Surrogate-model predictions

| Crystal | Symmetry | System | Functional | Migration barrier [eV] |
|---|---|---|---|---|
| 4H-SiC | P63mc | vacancy-mediated nitrogen diffusion on the carbon sublattice, neutral charge state | ML-estimated r²SCAN | 3.77 |
| diamond-cubic C | Fd-3m | diffusion of interstitial oxygen, 2- charge state | ML-estimated r²SCAN | 3.09 |
| AlAs | - | diffusion of interstitial selenium, 2- charge state | surrogate HSE06 | 1.33 |
| Ge | - | vacancy-mediated yttrium diffusion on the germanium sublattice, 2- charge state | ML-r²SCAN | 1.8 |
| AlN | - | diffusion of interstitial molybdenum, 4+ charge state | ML-r²SCAN | 2.1 |
| La2O3 | P-3m1 | Pd migration by the interstitial mechanism, hexagonal, charge +4 | ML-predicted r²SCAN | 1.57 |
| rhombohedral LaAlO3 | R-3c | diffusion of interstitial gold, 1- charge state | ML-predicted HSE06 | 1.12 |
| bulk 2H-WS2 | P63/mmc | diffusion of interstitial phosphorus, 1+ charge state | surrogate r²SCAN | 0.87 |
| orthorhombic Si2N2O | Cmc21 | diffusion of interstitial zinc, 1+ charge state | estimated HSE06 | 0.45 |
| InP | - | diffusion of interstitial tungsten, 1+ charge state | surrogate r²SCAN | 1.07 |
| rock salt TaC | Fm-3m | vacancy-mediated chromium diffusion on the carbon sublattice | ML-estimated r²SCAN | 4.33 |
| corundum Al2O3 | R-3c | diffusion of interstitial tin, 2+ charge state | ML-predicted r²SCAN | 2.58 |